Properties predicted by machine learning for known or invented materials.

| compound | symmetry | functional | shear modulus [GPa] |
|---|---|---|---|
| CaIrZnGe | R3 | ML-DFT-r2SCAN | 30.1 |